# Predictions of a model fitted to DFT for real and hypothetical materials

(100)-oriented TiSe2 surface (space group P2_1/c, #14), from the bulk band edges by ML-HSE06 hybrid DFT → electron affinity (EA) 5.16 eV